Output of a DFT surrogate for real and hypothetical materials (not first-principles results).

the cadmium(0001)/baddeleyite-type zirconia(001) interface was studied in ML-r²SCAN+rVV10 with HSE06 band edges, where its Ec − EF at the interface equals 0.91 eV. Within ML-r2SCAN meta-GGA, monoclinic La2SnO5 (space group Pm, monoclinic) (remark: without LO-TO splitting) is found to have a highest-frequency Γ mode without LO–TO splitting of 669 cm^-1. A (110) slab of orthorhombic Zr3Cu3Hg2Sb7 (space group Pmn2_1, orthorhombic) was studied in ML-DFT (PBEsol), where its E_surf equals 0.70 J/m². Within ML-r2SCAN meta-GGA, the (0001) surface of Mo2ZnN (space group R-3m) is found to have a r²SCAN adsorption energy of N of -0.23 eV. a-Al0.42Si0.29La0.29O1.65 was studied in ML-HSE06 hybrid DFT (remark: a learned potential made the glass), where its estimated band gap Eg including band-tail states equals 5.55 eV. Within ML-r²SCAN+U+rVV10, triclinic C8H16Mn3P6O16 (space group P-1, triclinic) is found to have a hole mass of 23.5 m_0. monoclinic tantalum triselenide (10-1)/rhombohedral silver indium oxide (01-12) was studied in ML-r²SCAN+rVV10 with HSE06 band edges (remark: this method failed a lab check), where its Ec − EF at the interface equals 0.45 eV. CuAu(101) on TiSi2(001) (C54 structure) was studied in ML-r²SCAN+rVV10 (remark: this method failed a lab check), where its work of separation (WoS) equals 2.77 J/m². Within ML-HSE06 hybrid DFT, C2H6MnO6 (space group P21/c) is found to have an electronic dielectric constant of 2.36. the β-AlInxGa1−xO3 (x = 0.5)/β-Al1.5In0.25Ga0.25O3 heterojunction on a (−201) β-Al0.75In0.25GaO3 substrate was studied in an ML model of a dielectric-dependent hybrid + spin-orbit coupling (remark: this method failed a lab check), where its conduction band lineup (second layer measured from the first layer) equals 0.69 eV. amorphous SiO2/HfO2 with a mixed-oxide dipole layer (50% Gd, 50% Hg) was studied in ML-r2SCAN meta-GGA (remark: a learned potential made the glass; this method failed a lab check; the HfO2 is largely crystalline), where its threshold-voltage change (ΔVTH) equals -0.690 V. A (100) slab of orthorhombic Li3TiP6S2 (space group Pmm2, orthorhombic) was studied in ML-r²SCAN+rVV10, where its WF equals 4.53 eV.